Neural-network predictions for known or invented materials (not simulated directly)

- a-Se73Ge20Ga7: ML-r2SCAN (remark: a learned potential made the glass) static dielectric constant 8.6
- a-B12C11N37Si40 (mass density 2.235 g cm⁻³): ML-r2SCAN (remark: a learned potential made the glass) static dielectric constant 8.7
- amorphous Y oxynitride with 80% N: ML-r2SCAN (remark: a learned potential made the glass) static dielectric constant 21.1
- a-GeO2-SiO2-ZnO-Ta2O5 (molar ratio 39.8:24.3:25.4:10.5): ML-r2SCAN (remark: a learned potential made the glass) static dielectric constant 8.8
- a-TeO2-ZrO2 (50 mol% ZrO2, balance TeO2): ML-r2SCAN (remark: a learned potential made the glass) static dielectric constant 18.6
- a-ZnO-GeO2-In2O3 (molar ratio 54.3:37:8.7): ML-r2SCAN (remark: a learned potential made the glass) static dielectric constant 11.8
- amorphous PbO-doped HfO2 (10 mol% PbO): ML-r2SCAN (remark: a learned potential made the glass) static dielectric constant 19.8
- a-Si40H30B23Pd7 (mass density 2.240 g cm⁻³): ML-r2SCAN (remark: a learned potential made the glass) static dielectric constant 16.1
- amorphous Si62Lu38 oxide: ML-r2SCAN (remark: a learned potential made the glass) static dielectric constant 7.5
- a-SrO-WO3-In2O3-SiO2 (molar ratio 58.1:25.8:7.5:8.6): ML-r2SCAN (remark: a learned potential made the glass) static dielectric constant 12.2
- amorphous H37N37B15Si11 at 1.727 g/cm³: ML-r2SCAN (remark: a learned potential made the glass) static dielectric constant 4.40
- a-Nb2O5-SiO2-GeO2 (molar ratio 57.5:25.2:17.3): ML-r2SCAN (remark: a learned potential made the glass) static dielectric constant 15.8
- amorphous Si88Zr12 oxynitride with 71% N: ML-r2SCAN (remark: a learned potential made the glass) static dielectric constant 9.1
- a-Ta2O5-SrO (molar ratio 47.1:52.9): ML-r2SCAN (remark: a learned potential made the glass) static dielectric constant 15.2
- a-Ta0.67Si0.33O1.94N0.26: ML-r2SCAN (remark: a learned potential made the glass) static dielectric constant 13.0
- Al87Si13 metallic glass: ML-r2SCAN (remark: a learned potential made the glass) static dielectric constant 14.9